Estimates for ideal, clean interfaces

Task: estimate the ML-estimated r2SCAN+rVV10 result for a P-3m1 HfTe2(0001)/F-43m SiC(111)A junction (remark: this method failed a lab check: work of separation).
Answer: work of separation 0.69 J/m²